# Output of a DFT surrogate for materials that may not exist (not calculations)

SrPdFN (space group P4/nmm, tetragonal); ML-r2SCAN meta-GGA; rigidity modulus 37.1 GPa
Ba3Al8Cu2Au (space group Cmcm, orthorhombic); ML-r2SCAN meta-GGA; rigidity modulus 35.1 GPa